Values estimated by a neural network for real and hypothetical materials (not calculations).

ML-HSE06 with spin–orbit coupling run on junction between In₀.₂₅Al₀.₁₂₅Ga₀.₆₂₅N and AlₓGa₁₋ₓN (x = 0.6875), coherently strained to (0001)-oriented Al₀.₁₈₇₅Ga₀.₈₁₂₅N (remark: this method failed a lab check) finished: conduction-band offset (Al₀.₆₈₇₅Ga₀.₃₁₂₅N minus In₀.₂₅Al₀.₁₂₅Ga₀.₆₂₅N) = 1.37 eV
ML-r2SCAN+rVV10 with HSE06 band edges run on anosovite-type Ta₃N₅(001)/monoclinic Ba₂ZnO₃(001) heterojunction finished: valence-band offset (Ta₃N₅ minus Ba₂ZnO₃) = 1.39 eV